Sr₂CaSbO₆ (space group #225) was studied in ML-r2SCAN, where its interband part of Im ε(ω) at a photon energy of 0.75 eV equals 2.20.
Within ML-r2SCAN, Tb₂W₂N₃ (space group #12) is found to have an interband part of Im ε(ω) at a photon energy of 0.75 eV of 18.4.
Within ML-r2SCAN, La₆U₂Cu₂SnPd₈ (space group #71) is found to have an interband part of Im ε(ω) at a photon energy of 0.75 eV of 43.6.
Within ML-r2SCAN, SrRh3 (space group R-3m) is found to have an interband part of Im ε(ω) at a photon energy of 0.75 eV of 70.
Within ML-r2SCAN, Cu₅GePt₆Au₃ (space group #44) is found to have an interband part of Im ε(ω) at a photon energy of 0.75 eV of 58.
Sr₂MgIr₃Bi₄ (space group #115) was studied in ML-r2SCAN, where its interband part of Im ε(ω) at a photon energy of 0.75 eV equals 34.4.
Within ML-r2SCAN, YbRu3B2 (space group P6/mmm) is found to have an interband part of Im ε(ω) at a photon energy of 0.75 eV of 64.
Mg₅SeGa₄ (space group #123) was studied in ML-r2SCAN, where its interband part of Im ε(ω) at a photon energy of 0.75 eV equals 44.6.
Ag₂Pt₅Mn (space group #139) was studied in ML-r2SCAN, where its interband part of Im ε(ω) at a photon energy of 0.75 eV equals 70.
Within ML-r2SCAN, V7Ga16Ru24Rh (space group I-42m) is found to have an interband part of Im ε(ω) at a photon energy of 0.75 eV of 27.8.
Within ML-r2SCAN+rVV10, LaCuBi (space group #166) is found to have an interband part of Im ε(ω) at a photon energy of 0.75 eV of 10.8.
Within ML-r2SCAN+rVV10, Sc3CdTe2Se3 (space group P2/m) is found to have an interband part of Im ε(ω) at a photon energy of 0.75 eV of 1.68.
La₂Ag₃Al₂ (space group #63) was studied in ML-r2SCAN, where its interband part of Im ε(ω) at a photon energy of 0.75 eV equals 48.1.
Pd2Al2Cu5 (space group P-1) was studied in ML-r2SCAN, where its interband part of Im ε(ω) at a photon energy of 0.75 eV equals 43.5.
Within ML-r2SCAN, YZn₂Si₂ (space group #139) is found to have an interband part of Im ε(ω) at a photon energy of 0.75 eV of 29.3.
MgAu₂V (space group #6) was studied in ML-r2SCAN, where its interband part of Im ε(ω) at a photon energy of 0.75 eV equals 44.4.
ScHfPd₄ (space group #216) was studied in ML-r2SCAN, where its interband part of Im ε(ω) at a photon energy of 0.75 eV equals 56.
Within ML-r2SCAN, BaBi₄In₆ (space group #194) is found to have an interband part of Im ε(ω) at a photon energy of 0.75 eV of 64.
MnPd₆Cu₂ (space group #12) was studied in ML-r2SCAN, where its interband part of Im ε(ω) at a photon energy of 0.75 eV equals 64.
Within ML-r2SCAN, HfAg₂Pt₄Au₂ (space group #139) is found to have an interband part of Im ε(ω) at a photon energy of 0.75 eV of 42.1.
Within ML-r2SCAN, Pa₂CuGe₃ (space group #69) is found to have an interband part of Im ε(ω) at a photon energy of 0.75 eV of 37.7.
Sr₂Pt₃Zn₄Al (space group #115) was studied in ML-r2SCAN, where its interband part of Im ε(ω) at a photon energy of 0.75 eV equals 47.8.
SrY2Ga3 (space group Cmmm) was studied in ML-r2SCAN, where its interband part of Im ε(ω) at a photon energy of 0.75 eV equals 23.4.
BeAu₈Ge₂ (space group #71) was studied in ML-r2SCAN, where its interband part of Im ε(ω) at a photon energy of 0.75 eV equals 73.
BeSiGeOsPt₄ (space group #71) was studied in ML-r2SCAN, where its interband part of Im ε(ω) at a photon energy of 0.75 eV equals 29.2.
Within ML-r2SCAN, LaRh₈Si₄ (space group #139) is found to have an interband part of Im ε(ω) at a photon energy of 0.75 eV of 50.3.
Hg₆Se₅ (space group #12) was studied in ML-r2SCAN+rVV10, where its interband part of Im ε(ω) at a photon energy of 0.75 eV equals 4.66.
Within ML-r2SCAN, La6RuAg5 (space group Cmmm) is found to have an interband part of Im ε(ω) at a photon energy of 0.75 eV of 38.2.
Ba₆AlAg₂₁As₆ (space group #12) was studied in ML-r2SCAN, where its interband part of Im ε(ω) at a photon energy of 0.75 eV equals 22.5.
Re₃Al₂Si₄ (space group #12) was studied in ML-r2SCAN, where its interband part of Im ε(ω) at a photon energy of 0.75 eV equals 7.3.
Sn₅Al₄ (space group #193) was studied in ML-r2SCAN, where its interband part of Im ε(ω) at a photon energy of 0.75 eV equals 132.
Ti₅Ta₂N₈ (space group #166) was studied in ML-r2SCAN, where its interband part of Im ε(ω) at a photon energy of 0.75 eV equals 31.3.